Compound & Method & Remark & Result \\
\hline
tetragonal MgF$_{2}$(100)/PbFCl-type NdSF(001) interface & ML-r2SCAN+rVV10 with HSE06 band edges & 4f levels left out & valence band lineup (MgF$_{2}$ measured from NdSF) -4.40 eV \\
P-3m1 CaMg2N2(0001) on F-43m ZnS(100) & ML-r2SCAN+rVV10 with HSE06 band edges & - & valence band lineup (CaMg$_{2}$N$_{2}$ measured from ZnS) 1.14 eV \\
P-1 Fe3Al2Si3(001) on Fm-3m SrSe(100) & ML-r2SCAN+rVV10 with HSE06 band edges & - & valence band lineup (Fe$_{3}$Al$_{2}$Si$_{3}$ measured from SrSe) 1.92 eV \\
cubic RbH(110)/cubic AgCl(100) interface & ML-r2SCAN+rVV10 with HSE06 band edges & - & valence band lineup (RbH measured from AgCl) -0.28 eV \\
tetragonal PbTiO$_{3}$(100)/tetragonal SnO$_{2}$(110) interface & ML-r2SCAN+rVV10 with HSE06 band edges & - & valence band lineup (PbTiO$_{3}$ measured from SnO$_{2}$) 1.50 eV \\
Pnna BiTaO4(010) on I-42d ZnSnSb2(110) & ML-r2SCAN+rVV10 with HSE06 band edges & - & valence band lineup (BiTaO$_{4}$ measured from ZnSnSb$_{2}$) -2.76 eV \\
Cm AlGa3N4(010) [wurtzite (11-20)] on I-4 Cu2ZnSnS4(100), fit 2 & ML-r2SCAN+rVV10 with HSE06 band edges & - & valence band lineup (AlGa$_{3}$N$_{4}$ measured from Cu$_{2}$ZnSnS$_{4}$) -1.41 eV \\
tetragonal HgCdTe$_{2}$(100) [zincblende (110)]/monoclinic As$_{2}$Te$_{3}$(201) interface & ML-r2SCAN+rVV10 with HSE06 band edges & - & valence band lineup (HgCdTe$_{2}$ measured from As$_{2}$Te$_{3}$) 0.07 eV \\
P63mc AlN(11-20) on P63/mmc MoSe2(0001) & ML-r2SCAN+rVV10 with HSE06 band edges & - & valence band lineup (AlN measured from MoSe$_{2}$) -1.31 eV \\
cubic CaS(100)/β-PbF$_{2}$(110) interface & ML-r2SCAN+rVV10 with HSE06 band edges & - & valence band lineup (CaS measured from PbF$_{2}$) 2.48 eV \\
P-3m1 MgBr2(0001) on Fm-3m MgO(100) & ML-r2SCAN+rVV10 with HSE06 band edges & - & valence band lineup (MgBr$_{2}$ measured from MgO) -1.71 eV \\
β-PbF$_{2}$(110)/tetragonal AgAlS$_{2}$(101) interface & ML-r2SCAN+rVV10 with HSE06 band edges & - & valence band lineup (PbF$_{2}$ measured from AgAlS$_{2}$) -2.00 eV \\
orthorhombic AlInN$_{2}$(100) [wurtzite (11-20)]/tetragonal Sr$_{2}$TiO$_{4}$(001) interface & ML-r2SCAN+rVV10 with HSE06 band edges & - & valence band lineup (AlInN$_{2}$ measured from Sr$_{2}$TiO$_{4}$) 2.13 eV \\
R-3m Sb2Te3(0001) on R-3m CsErS2(10-14) & ML-r2SCAN+rVV10 with HSE06 band edges & 4f levels left out & valence band lineup (Sb$_{2}$Te$_{3}$ measured from CsErS$_{2}$) 0.53 eV \\
cubic SiC$_{2}$N$_{4}$(110)/tetragonal PbTiO$_{3}$(100) interface & ML-r2SCAN+rVV10 with HSE06 band edges & - & valence band lineup (SiC$_{2}$N$_{4}$ measured from PbTiO$_{3}$) -0.95 eV \\
tetragonal GeO$_{2}$(110)/trigonal HfSe$_{2}$(0001) interface & ML-r2SCAN+rVV10 with HSE06 band edges & - & valence band lineup (GeO$_{2}$ measured from HfSe$_{2}$) -3.45 eV \\
rhombohedral Sr$_{3}$P$_{2}$O$_{8}$(0001)/orthorhombic BaCO$_{3}$(001) interface & ML-r2SCAN+rVV10 with HSE06 band edges & - & valence band lineup (Sr$_{3}$P$_{2}$O$_{8}$ measured from BaCO$_{3}$) 0.17 eV \\
palmierite-type Ba$_{3}$V$_{2}$O$_{8}$(0001)/cubic LaN(100) interface & ML-r2SCAN+rVV10 with HSE06 band edges & - & valence band lineup (Ba$_{3}$V$_{2}$O$_{8}$ measured from LaN) -3.72 eV \\
Fm-3m SnTe(110) on C2/m Gd3BiO3(001) & ML-r2SCAN+rVV10 with HSE06 band edges & 4f levels left out & valence band lineup (SnTe measured from Gd$_{3}$BiO$_{3}$) -0.58 eV \\
Pmn21 Cu2CdGeS4(010) on P42/nmc Ca3Sb2(100), fit 2 & ML-r2SCAN+rVV10 with HSE06 band edges & - & valence band lineup (Cu$_{2}$CdGeS$_{4}$ measured from Ca$_{3}$Sb$_{2}$) -1.05 eV \\
cubic Xe(111)/cubic Ge(110) interface, lattice match 3 & ML-r2SCAN+rVV10 with HSE06 band edges & - & valence band lineup (Xe measured from Ge) -3.66 eV \\
rhombohedral IrF$_{3}$(01$\bar{1}$2)/tetragonal SrHBr(001) interface & ML-r2SCAN+rVV10 with HSE06 band edges & - & valence band lineup (IrF$_{3}$ measured from SrHBr) 0.38 eV \\
F-43m AlP(100) on R-3m Sr2NBr(10-14) & ML-r2SCAN+rVV10 with HSE06 band edges & - & valence band lineup (AlP measured from Sr$_{2}$NBr) 0.15 eV \\
trigonal CaZn$_{2}$As$_{2}$(0001)/trigonal BaSb$_{2}$O$_{6}$(11$\bar{2}$0) interface & ML-r2SCAN+rVV10 with HSE06 band edges & - & valence band lineup (CaZn$_{2}$As$_{2}$ measured from BaSb$_{2}$O$_{6}$) 3.76 eV \\